Neural-network predictions for real and hypothetical materials:

When Zr$_{2}$Mn$_{4}$SiPt$_{5}$ in Cmmm, #65 is calculated with ML-DFT-r2SCAN, the lowest plasmon is 15.0 eV.